Formula; Symmetry; Functional; Clamped-ion dielectric permittivity ε(∞)
YCoF₅; C2/c, no. 15; ML-HSE; 2.2
AsP2; Cmc21; ML-r²SCAN; 9
CuSnSO₆; P-31c, no. 163; ML-HSE; 4.0
Mg₄Be₃Te₃S₄; C2/c, no. 15; ML-r2SCANh; 5.1